Machine-learning estimates, not calculations

Within ML-estimated HSE06, Mn interstitial carrying total charge +3 in TiO2 in P42/mnm (rutile) is found to have a long-range migration barrier of 0.9 eV.